Rough figures, taken from calculations and perturbed at random

CuAu-type InGaAs2, Be_Ga-V_As pair, an ordered alloy / approximate HSE06 / neutral complex dissociation energy 1.12 eV